Surrogate-model predictions

Within surrogate r2SCAN+rVV10, P-6m2 MoC(10-10) on Pnma SrCaGe(100) (remark: this method failed a lab check: work of separation) is found to have an ideal work of separation of 1.4 J/m².